- Zr$_5$NiSb$_3$ in P6$_3$/mcm: ML-r²SCAN bulk elastic modulus 125 GPa
- CoV$_3$O$_8$ in P6$_3$mc: ML-r²SCAN estimated band gap 0.13 eV
- glassy In$_{20}$Ge$_{21}$Te$_{48}$S$_{11}$ (at.%): ML-r²SCAN+rVV10 (remark: a learned potential made the glass) material density 5.40 g cm⁻³
- amorphous In80As20 oxide: ML-r²SCAN (remark: a learned potential made the glass) low-frequency dielectric constant 14.9
- glassy (HfO$_2$)$_{0.79}$(GeO$_2$)$_{0.21}$: ML-r²SCAN+rVV10 (remark: a learned potential made the glass) material density 8.38 g cm⁻³
- glassy (SiO$_2$)$_{0.876}$(La$_2$O$_3$)$_{0.124}$: ML-r²SCAN (remark: a learned potential made the glass) formation energy per atom -3.09 eV/atom
- RhTe5 in Cmmm: ML-r²SCAN+rVV10 estimated band gap 0.00 eV
- Hf$_4$LiP in P4/mcc, Li–Hf antisite pair, charge: 0: ML-r²SCAN energy required to interchange two atoms on nearby lattice sites 1.27 eV
- Fd-3m Bi2Ru2O7(100) on Fddd TiSi2(001): ML-r²SCAN+rVV10 (remark: this method failed a lab check) work of separation 3.12 J/m²
- Tl4As3PO16 in C2/m: ML-r²SCAN, quasi-harmonic to first order mean linear thermal expansion coefficient at room temperature from r2SCAN 9.2 ×10⁻⁶ K⁻¹
- InGaAs$_2$(001)–Ta$_2$C interface: ML-r²SCAN with HSE06 band edges (remark: this method failed a lab check) Schottky barrier height for electrons -0.15 eV
- Si-terminated X1 oxyorthosilicate-structured La$_2$SiO$_5$(010)/Bi(0001) interface: ML-r²SCAN+rVV10 with HSE06 band edges Schottky barrier height for electrons 2.64 eV
- AgCoIrO$_6$ in P31c: ML-r²SCAN+U E$_{form}$ -0.64 eV/atom
- monolayer HfS2 on Zn(0001): ML-r²SCAN+rVV10 unrelaxed work of separation W$_{sep}$ 0.47 J/m²
- ZrN(100)/single-layer antimonene: ML-r²SCAN+rVV10 with HSE06 band edges (remark: this method failed a lab check) Schottky barrier height for electrons 0.52 eV
- Pt$_3$Sn(111)/single-layer Sb$_2$Te$_3$: ML-r²SCAN+rVV10 unrelaxed work of separation W$_{sep}$ 1.30 J/m²
- La$_8$Zn$_7$Co$_{16}$AgPd$_7$Pt in I4/mmm: ML-r²SCAN shear elastic modulus 33.0 GPa
- NiPtGa in P6$_3$/mmc: ML-r²SCAN+rVV10 shear elastic modulus 55 GPa
- Pu$_4$Ni$_{13}$N$_4$ in Cmmm: ML-r²SCAN E$_{form}$ -0.49 eV/atom
- MgSc$_2$O$_4$ in Fd$\bar{3}$m, at 300 K: ML-r²SCAN phonon thermal conductivity of the isotopically pure crystal 23.4 W/(m·K)
- a-HfO$_2$–crystalline Ti$_3$ZrN$_4$ interface, interfacial oxygen 4.5 nm⁻²: ML-r²SCAN (remark: a learned potential made the glass) unrelaxed work of separation 4.59 J/m²
- CdZnInSbTe$_2$ in Cc: ML-r²SCAN+rVV10 m$_h$* 0.40 m_0
- Nb$_6$Mo$_5$Mn in Immm: ML-r²SCAN plasma frequency 4.80 eV
- SrNi$_2$As$_2$ in I4/mmm, (001) surface plane: ML-RPBE RPBE E$_{ad}$(CO) -0.52 eV
- AlTaO$_4$ in C2/c: ML-r²SCAN+U bulk elastic modulus 188 GPa
- BaSrTi$_2$O$_6$(110) [perovskite (100)] covered by BiCuS$_2$(001): ML-r²SCAN+rVV10 with HSE06 band edges ΔE$_v$ (BiCuS$_2$ relative to BaSrTi$_2$O$_6$) 1.02 eV
- HfFeCo$_2$ in R$\bar{3}$m: ML-r²SCAN plasma frequency 2.96 eV
- Cs2SrFe(CN)6 in Fm-3m: ML-r²SCAN m$_h$* 5.7 m_0
- CdSe(000$\bar{1}$)–RhSn$_2$ interface: ML-r²SCAN interface energy 0.70 J/m²
- glassy In$_{20}$S$_{80}$ (at.%): ML-r²SCAN+rVV10 (remark: a learned potential made the glass) material density 3.15 g cm⁻³
- amorphous Sc55Hf45 oxide: ML-r²SCAN+rVV10 (remark: a learned potential made the glass) modulus of elasticity 144 GPa
- PbGe$_{15}$O$_{32}$ in C2: ML-G0W0 with spin-orbit coupling estimated band gap 4.06 eV